Properties predicted by machine learning for real and hypothetical materials (not simulated directly).

zirconium titanate (ZrTiO<sub>4</sub>) in P2/c, #13, Ti<sub>i</sub> | ML-HSE06 hybrid DFT (remark: further charges may be stable) | transition level ε(+/0) measured from the VBM 4.09 eV